Zr5In3N in P63/mcm, No. 193 by ML-DFT (r2SCAN) => ρ(300 K) 116 μΩ·cm
Si0.96875Sn0.03125/ZnSe on Si0.71875Ge0.28125(001) by ML-HSE06 + SOC (remark: this method failed a lab check) => band offset VBM(Si0.96875Sn0.03125) − VBM(ZnSe) 0.64 eV
Ca2As2O7 in C2/m, No. 12 by ML-DFT (r2SCAN) => conduction-band effective mass 0.52 m_0
MgSiP2 in I-42d, No. 122, (001) face, from the bulk band edges by ML-DFT (r2SCAN) => IP 5.93 eV
half-Heusler HoNiSb (110) on top of monoclinic In6S7 (100) by ML-r2SCAN+rVV10 with HSE06 band edges (remark: 4f levels left out) => band offset VBM(HoNiSb) − VBM(In6S7) 0.25 eV
amorphous Li39S25In20Te16 by ML-r2SCAN+rVV10 (remark: a learned potential made the glass) => volumetric mass density 4.37 g cm⁻³
Rb2CeY2S6 in C2/m, No. 12 by ML-r2SCAN+rVV10 => hole eff. mass 1.75 m_0
amorphous Se63W30Sb7 by ML-DFT (r2SCAN) (remark: a learned potential made the glass) => dielectric constant κ (static) 14.5